Machine-learning estimates, not calculations

We ran surrogate r2SCAN+rVV10 on Pm3̄m SrMg(111) deposited on Pm3̄m ErMg(111) and found that its work of separation W_sep is 1.73 J/m².

We ran surrogate r2SCAN+rVV10 on P6₃/mmc Ta₂AlC(0001) deposited on Pa3̄ PdSb₂(111) and found that its work of separation W_sep is 3.46 J/m².

When F4̄3m SiC(110) deposited on Fm3̄m Xe(111) is calculated with surrogate r2SCAN+rVV10, the work of separation W_sep is 0.25 J/m².

We ran surrogate r2SCAN+rVV10 on Pnma IrSi(011) on Fm-3m Co(111) and found that its work of separation W_sep is 3.64 J/m².

We ran surrogate r2SCAN+rVV10 on P6/mmm AlB₂(101̄2) deposited on I4̄2m Cu₂CdSiTe₄(110) (remark: this method failed a lab check: work of separation) and found that its work of separation W_sep is 1.08 J/m².

We ran surrogate r2SCAN+rVV10 on the ZrO₂(101) (tetragonal zirconia structure)–Au(001) interface (remark: this method failed a lab check: a work of adhesion's change between two substrates) and found that its work of separation W_sep is 0.73 J/m².

When R3̄m RbHoS₂(112̄0) deposited on P6₃/mmc InSe(0001) is calculated with surrogate r2SCAN+rVV10, the work of separation W_sep is 0.26 J/m².

When Im3̄m Na(111) deposited on I4̄2d SiO₂(101) is calculated with surrogate r2SCAN+rVV10 (remark: this method failed a lab check: work of separation), the work of separation W_sep is 2.43 J/m².

When Pm3̄m Ca₃SnO(110) deposited on I4̄2d CuInSe₂(110) is calculated with surrogate r2SCAN+rVV10, the work of separation W_sep is 1.31 J/m².

We ran surrogate r2SCAN+rVV10 on P6₃/mmc Ru(101̄1) deposited on Fm3̄m VH₂(110) and found that its work of separation W_sep is 3.96 J/m².

When Pm3̄m MgAu(110) deposited on Fm3̄m Rh(111) is calculated with surrogate r2SCAN+rVV10, the work of separation W_sep is 3.13 J/m².

When Rh(001) on AlN(10−10) (wurtzite structure) is calculated with surrogate r2SCAN+rVV10 (remark: this method failed its lab check), the work of separation W_sep is 3.26 J/m².

When P6̄m2 ZrTe(101̄0) deposited on F4̄3m InAs(100) is calculated with surrogate r2SCAN+rVV10 (remark: this method failed a lab check: work of separation), the work of separation W_sep is 0.43 J/m².

We ran surrogate r2SCAN+rVV10 on P4/mmm MnIr(101) on C2/c Ta2O5(110) (remark: this method failed a lab check: work of separation) and found that its work of separation W_sep is 1.52 J/m².

When Pm3̄m RbHgF₃(100) deposited on P4/nmm BaHI(001) is calculated with surrogate r2SCAN+rVV10, the work of separation W_sep is 0.83 J/m².

When Fm3̄m Cu(110) deposited on I4₁/amd TiO₂(101) is calculated with surrogate r2SCAN+rVV10 (remark: this method failed a lab check: work of separation), the work of separation W_sep is 1.04 J/m².